In₂K₂Te₃ (C2/m), potassium vacancy defect by ML-hybrid DFT (HSE06) (remark: further charges may be stable) -> (1−/0) thermodynamic transition level above the valence band edge 0.16 eV
ZrSiO₄ (I4₁/a), substitutional vanadium on the zirconium site by ML-DD-RSH-CAM (remark: further charges may be stable) -> (1−/0) thermodynamic transition level above the valence band edge 2.64 eV
BaAlF5 (P212121), Mg on Al's site by ML-hybrid DFT (HSE06) (remark: further charges may be stable) -> (1−/0) thermodynamic transition level above the valence band edge 1.61 eV
Al₂InP₃ (Cc), substitutional magnesium on the aluminum site by ML-DD-RSH-CAM (remark: further charges may be stable) -> (1−/0) thermodynamic transition level above the valence band edge 0.10 eV
GdLu₃O₆ (R-3), lutetium-on-gadolinium antisite defect by ML-DD-RSH-CAM (remark: further charges may be stable) -> (1−/0) thermodynamic transition level above the valence band edge 6.57 eV
Mg₂SbN₃ (Cmc2₁), substitutional copper on the magnesium site by ML-DD-RSH-CAM (remark: further charges may be stable) -> (1−/0) thermodynamic transition level above the valence band edge 2.71 eV
ZnGeSbP (Cc), phosphorus vacancy defect by ML-r2SCAN with HSE06 band edges (remark: further charges may be stable) -> (1−/0) thermodynamic transition level above the valence band edge 0.34 eV
Cd₄Zn₂TiHf₂O₁₂ (P-1), substitutional carbon on the oxygen site by ML-r2SCAN with HSE06 band edges (remark: further charges may be stable) -> (1−/0) thermodynamic transition level above the valence band edge 2.54 eV
MgAg₂SiTeSe₃ (Cm), substitutional fluorine on the tellurium site by ML-r2SCAN+rVV10 with HSE06 band edges (remark: further charges may be stable) -> (1−/0) thermodynamic transition level above the valence band edge 1.03 eV
Y3Ga5O12 (Ia-3d), Mg on Ga's site by ML-r2SCAN with HSE06 band edges (remark: further charges may be stable) -> (1−/0) thermodynamic transition level above the valence band edge 1.09 eV
ThS₃ (P2₁/m), substitutional nitrogen on the sulfur site by ML-r2SCAN+rVV10 with HSE06 band edges (remark: further charges may be stable) -> (1−/0) thermodynamic transition level above the valence band edge 1.52 eV
NiNaRbP₂ (Cmcm), substitutional germanium on the phosphorus site by ML-hybrid DFT (HSE06) (remark: further charges may be stable) -> (1−/0) thermodynamic transition level above the valence band edge 0.68 eV
TiRbIO₆ (P312), substitutional selenium on the iodine site by ML-hybrid DFT (HSE06) (remark: further charges may be stable) -> (1−/0) thermodynamic transition level above the valence band edge 1.98 eV
SiC (P3m1), substitutional aluminum on the silicon site by ML-hybrid DFT (HSE06) (remark: further charges may be stable) -> (1−/0) thermodynamic transition level above the valence band edge 0.31 eV
AgGa2PTe2 (I-4m2), Ag on Ga's site by ML-hybrid DFT (HSE06) (remark: further charges may be stable) -> (1−/0) thermodynamic transition level above the valence band edge 0.03 eV
Mo₂YSbO₉ (C2/c), antimony-on-yttrium antisite defect by ML-DD-RSH-CAM (remark: further charges may be stable) -> (1−/0) thermodynamic transition level above the valence band edge 4.38 eV
GeC (R3m), Sb on Ge's site by ML-DD-RSH-CAM (remark: further charges may be stable) -> (1−/0) thermodynamic transition level above the valence band edge 3.01 eV
HfOS (P213), Mn on Hf's site by ML-r2SCAN with HSE06 band edges (remark: further charges may be stable) -> (1−/0) thermodynamic transition level above the valence band edge 0.93 eV
TaAlO₄ (C2), interstitial hydrogen atom by ML-hybrid DFT (HSE06) (remark: further charges may be stable) -> (1−/0) thermodynamic transition level above the valence band edge 4.77 eV
Ag2Zn(H2P2O7)2·2H2O (P-1), interstitial O by ML-r2SCAN with HSE06 band edges (remark: further charges may be stable) -> (1−/0) thermodynamic transition level above the valence band edge 1.76 eV
Zn₃MgSi₃As₆S (R3), arsenic-on-silicon antisite defect by ML-r2SCAN with HSE06 band edges (remark: further charges may be stable) -> (1−/0) thermodynamic transition level above the valence band edge 1.52 eV
PKU-5 (Al4B6O15), Mn on Al's site by ML-r2SCAN with HSE06 band edges (remark: further charges may be stable) -> (1−/0) thermodynamic transition level above the valence band edge 3.91 eV
IrGaSe₃ (R3m), iridium-on-selenium antisite defect by ML-hybrid DFT (HSE06) (remark: further charges may be stable) -> (1−/0) thermodynamic transition level above the valence band edge 0.60 eV
WOS (P-3m1), tungsten vacancy defect by ML-r2SCAN+rVV10 with HSE06 band edges (remark: further charges may be stable) -> (1−/0) thermodynamic transition level above the valence band edge 0.51 eV